Properties predicted by machine learning.

ML-HSE06 run on caesium hexafluoroarsenate (space group R-3) finished: predicted bandgap = 8.3 eV
ML-HSE06 run on Sr10MgIn2Ni3 (space group Pbam) finished: predicted bandgap = 0.0 eV
ML-HSEsol run on BaBe2As2 (space group I4/mmm) finished: predicted bandgap = 0.8 eV
ML-HSE06 run on HfGe2Mn (space group I-42d) finished: predicted bandgap = 0.0 eV